Q: What does ML-r2SCAN shifted to the HSE06 gap give for Hg₂NaCsF₆ (Pmc2₁)?
A: The birefringence value (Δn) at λ = 589 nm is 0.011.

Task: estimate the ML-r2SCAN+rVV10 shifted to the HSE06 gap result for C13H9ClP2O4 (P-1).
Answer: birefringence value (Δn) at λ = 589 nm 0.3